# Properties predicted by machine learning for real and hypothetical materials (not first-principles results)

We ran ML-r2SCAN on Co2TaSi (#139) and found that its R at λ = 550 nm is 49.8 %.
When BaSr7CaPt4Au5 (#65) is calculated with ML-r2SCAN, the electronic density of states at the Fermi level N(EF) is 0.413 per eV per atom.